interface between La (001) and CrB-type VB (111)
functional: ML-r²SCAN+rVV10
remark: this method failed a lab check
work of adhesion (at most twice the metal's surface energy): 1.68 J/m²

interface between Na (110) and thortveitite-type Sc₂Si₂O₇ (110)
functional: ML-r²SCAN+rVV10
remark: this method failed a lab check
work of adhesion (at most twice the metal's surface energy): 0.442 J/m²

interface between Co (0001) and tugarinovite-type WO₂ (111)
functional: ML-r²SCAN+rVV10
remark: this method failed a lab check
work of adhesion (at most twice the metal's surface energy): 2.19 J/m²

interface between Ba (110) and rock salt-type VC (001)
functional: ML-r²SCAN+rVV10
remark: this method failed a lab check
work of adhesion (at most twice the metal's surface energy): 0.80 J/m²

interface between Pd (001) and delafossite-type CuAlO₂ (01−12)
functional: ML-r²SCAN+rVV10
remark: this method failed a lab check
work of adhesion (at most twice the metal's surface energy): 1.47 J/m²

interface between Cu (001) and ZrO₂ (001) (baddeleyite type)
functional: ML-r²SCAN+rVV10
remark: this method failed a lab check
work of adhesion (at most twice the metal's surface energy): 1.21 J/m²

interface between Au (111) and orthorhombic perovskite-type SrHfO₃ (001)
functional: ML-r²SCAN+rVV10
remark: this method failed a lab check
work of adhesion (at most twice the metal's surface energy): 0.93 J/m²

interface between W (110) and rutile-type IrO₂ (101)
functional: ML-r²SCAN+rVV10
remark: this method failed a lab check
work of adhesion (at most twice the metal's surface energy): 4.78 J/m²

interface between Sn (100) and Pd-ended delafossite-type PdCoO₂ (0001)
functional: ML-r²SCAN+rVV10
remark: this method failed a lab check
work of adhesion (at most twice the metal's surface energy): 1.25 J/m²

interface between Pt₃Sn (111) and anti-CdI2-type Nb₂C (01−11)
functional: ML-r²SCAN+rVV10
remark: this method failed a lab check
work of adhesion (at most twice the metal's surface energy): 3.49 J/m²

interface between W (110) and calcium hexaboride-type YB₆ (111)
functional: ML-r²SCAN+rVV10
remark: this method failed a lab check
work of adhesion (at most twice the metal's surface energy): 3.37 J/m²

interface between Ga (010) and MnP-type NiSi (011)
functional: ML-r²SCAN+rVV10
remark: this method failed a lab check
work of adhesion (at most twice the metal's surface energy): 2.22 J/m²